Predictions of a model fitted to DFT for known or invented materials.

When the TbZn (111)/BaTiF6 (11-20) contact is calculated with ML-r2SCAN+rVV10 with HSE06 band edges (remark: this method failed a lab check; 4f levels left out), the φBn is 0.4 eV. We ran ML-r2SCAN+rVV10 with HSE06 band edges on the TiTe2 (0001)/CaZnF4 (112) contact (remark: this method failed a lab check) and found that its φBn is 3.0 eV. We ran ML-r2SCAN+rVV10 with HSE06 band edges on Cmcm Fe3Al2Si4(010) on C2/m CaBi2O4(100) (remark: this method failed a lab check) and found that its φBn is 0.3 eV. When the Cr (100)/InGaZnO4 (11-20) contact is calculated with ML-r2SCAN+rVV10 with HSE06 band edges (remark: this method failed a lab check), the φBn is -0.1 eV. When Fm-3m Ag(111) on C2/c Ba2ZnO3(001), fit 2 is calculated with ML-r2SCAN+rVV10 with HSE06 band edges (remark: this method failed a lab check), the φBn is 1.9 eV. When the CoSn (0001)/NaTlO2 (10-14) contact is calculated with ML-r2SCAN+rVV10 with HSE06 band edges (remark: this method failed a lab check), the φBn is -0.4 eV. We ran ML-r2SCAN+rVV10 with HSE06 band edges on the Y4C5 (010)/Ba2ZrO4 (001) contact (remark: this method failed a lab check) and found that its φBn is 0.6 eV. We ran ML-r2SCAN+rVV10 with HSE06 band edges on the NiSi (001)/hexagonal BN (0001) contact (remark: this method failed a lab check) and found that its φBn is 2.7 eV. We ran ML-r2SCAN+rVV10 with HSE06 band edges on the PtGe (001)/cubic ZnS (110) contact (remark: this method failed a lab check) and found that its φBn is 1.7 eV. When the HoMg (100)/ZrMo2O8 (20-1) contact is calculated with ML-r2SCAN+rVV10 with HSE06 band edges (remark: this method failed a lab check; 4f levels left out), the φBn is 0.3 eV. We ran ML-r2SCAN+rVV10 with HSE06 band edges on the Sr (0001)/SrAgP (10-10) contact (remark: this method failed a lab check) and found that its φBn is 0.7 eV. When the hexagonal La (0001)/rhombohedral GeTe (11-20) contact is calculated with ML-r2SCAN+rVV10 with HSE06 band edges (remark: this method failed a lab check), the φBn is 0.4 eV. We ran ML-r2SCAN+rVV10 with HSE06 band edges on the Co2MnSn (110)/CsBr (110) contact (remark: this method failed a lab check) and found that its φBn is 2.3 eV. When the Cu (110)/La2SiO5 (100) contact, lattice match 2 is calculated with ML-r2SCAN+rVV10 with HSE06 band edges (remark: this method failed a lab check), the φBn is 2.3 eV. We ran ML-r2SCAN+rVV10 with HSE06 band edges on Fm-3m Al(111) on P-3m1 TiS2(0001) (remark: this method failed a lab check) and found that its φBn is 0.3 eV. We ran ML-r2SCAN+rVV10 with HSE06 band edges on the MoP (10-11)/InP (110) contact (remark: this method failed a lab check) and found that its φBn is 0.4 eV. We ran ML-r2SCAN+rVV10 with HSE06 band edges on the AuSn (10-10)/Bi4Si3O12 (110) contact (remark: this method failed a lab check) and found that its φBn is 1.9 eV. We ran ML-r2SCAN+rVV10 with HSE06 band edges on P4/mbm YB4(100) on R-3m Bi2Te2Se(0001) (remark: this method failed a lab check) and found that its φBn is -0.6 eV. We ran ML-r2SCAN+rVV10 with HSE06 band edges on the TaTe4 (100)/WSe2 (0001) contact (remark: this method failed a lab check) and found that its φBn is 1.0 eV. We ran ML-r2SCAN+rVV10 with HSE06 band edges on the MoP (10-11)/BaSiF6 (10-10) contact (remark: this method failed a lab check) and found that its φBn is 3.7 eV. When the TmTl (111)/BeS (110) contact is calculated with ML-r2SCAN+rVV10 with HSE06 band edges (remark: this method failed a lab check; 4f levels left out), the φBn is 1.1 eV. When C2/m NbAs2(20-1) on Im-3 IrAs3(110), fit 3 is calculated with ML-r2SCAN+rVV10 with HSE06 band edges (remark: this method failed a lab check), the φBn is 1.0 eV. We ran ML-r2SCAN+rVV10 with HSE06 band edges on I4/mcm Ta2Ni(211) on R-3m MgCN2(01-12), fit 2 (remark: this method failed a lab check) and found that its φBn is 1.9 eV. When the Ti5Si4 (001)/BeTe (110) contact is calculated with ML-r2SCAN+rVV10 with HSE06 band edges (remark: this method failed a lab check), the φBn is 1.3 eV.